Estimates for ideal, clean interfaces

Crystal; Theory; Remark; Work of separation [J/m²]
film of TaB2(0001) (P6/mmm) on Cs(110) (Im-3m); ML-estimated r2SCAN+rVV10; -; 1.29
film of FeNi(100) (P4/mmm) on NdCd(100) (Pm-3m); ML-estimated r2SCAN+rVV10; -; 3.36
P21/m Nb2Se3(10-1) on Fm-3m ScN(100); ML-estimated r2SCAN+rVV10; this method failed a lab check: work of separation; 0.71
P-62m TaN(11-20) on P4/mmm TiAl(110); ML-estimated r2SCAN+rVV10; -; 3.64
film of NbGa3(001) (I4/mmm) on ZnGeN2(100) (Pna2_1); ML-estimated r2SCAN+rVV10; this method failed a lab check: work of separation; 2.25
film of As(0001) (R-3m) on BaPdS2(110) (Cmcm); ML-estimated r2SCAN+rVV10; this method failed a lab check: work of separation; 0.36
film of TiB2(10-12) (P6/mmm) on ZrSiO4(110) (I4_1/amd); ML-estimated r2SCAN+rVV10; this method failed a lab check: work of separation; 1.35
film of NbSe2(0001) (P6_3/mmc) on TbMg(111) (Pm-3m); ML-estimated r2SCAN+rVV10; -; 2.47
film of Hf3AlN(001) (Cmcm) on PbCl2(100) (Pnma); ML-estimated r2SCAN+rVV10; this method failed a lab check: work of separation; 1.56
film of Pd(100) (Fm-3m) on Cu2SnTe3(121) (Imm2); ML-estimated r2SCAN+rVV10; -; 2.51
film of Y3Ge5(010) (Fdd2) on TiS2(0001) (P-3m1); ML-estimated r2SCAN+rVV10; this method failed a lab check: work of separation; 1.17
film of W(100) (Im-3m) on BaNb7O9(001) (P4/mmm); ML-estimated r2SCAN+rVV10; -; 2.5
film of TiN(100) (Fm-3m) on CoSi(100) (P2_13); ML-estimated r2SCAN+rVV10; -; 2.76
film of SrF2(110) (Fm-3m) on Sc2Te3(001) (Fddd); ML-estimated r2SCAN+rVV10; -; 0.68
film of ThRh3(110) (Pm-3m) on Ta2GaC(0001) (P6_3/mmc); ML-estimated r2SCAN+rVV10; -; 5.55
film of Pt2Ge(10-10) (P-62m) on HfGe2(010) (Cmcm); ML-estimated r2SCAN+rVV10; -; 3.28
Pm-3m YbIn(110) on Pm-3m HoRh(110); ML-estimated r2SCAN+rVV10; -; 2.18
film of ZrIr3(100) (Pm-3m) on MgB7(010) (Imma); ML-estimated r2SCAN+rVV10; this method failed a lab check: work of separation; 3.48
N-terminated Ti3AlN(111) (antiperovskite structure)/Cd(0001) interface; ML-estimated r2SCAN+rVV10; this method has passed no lab check, and failed one on pairs that react; 1.5
film of Ru7B3(0001) (P6_3mc) on Cr5B3(112) (I4/mcm); ML-estimated r2SCAN+rVV10; -; 5.84
NbN(110) (rock salt structure)/La(001) interface; ML-estimated r2SCAN+rVV10; this method has passed no lab check, and failed one on pairs that react; 3.08
film of ScGe(010) (Cmcm) on BiI3(0001) (R-3); ML-estimated r2SCAN+rVV10; this method failed a lab check: work of separation; 0.72
film of Pt2Si(100) (I4/mmm) on La2O3(110) (Ia-3); ML-estimated r2SCAN+rVV10; this method failed a lab check: work of separation; 1.43
film of Ti3Al(0001) (P6_3/mmc) on ThRh3(111) (Pm-3m); ML-estimated r2SCAN+rVV10; -; 4.75